{"compound": "tetragonal Li2Mg2TiCr3N8(100) surface", "space_group": "I-42d", "method": "ML-DFT-r2SCAN", "electron work function [eV]": 3.83}
{"compound": "amorphous Sb50Sc37Ti13 oxide", "method": "ML-DFT-r2SCAN", "remark": "a learned potential made the glass", "E_form [eV/atom]": -2.54}